Crystal & Symmetry & Theory & Birefringence at 589 nm \\
\hline
Rb2HgSiTe4 & I-42m & ML-r²SCAN+rVV10 shifted to the HSE06 gap & 0.63 \\
Mg2ZnSe2S & P-4 & ML-r²SCAN shifted to the HSE06 gap & 0.0070 \\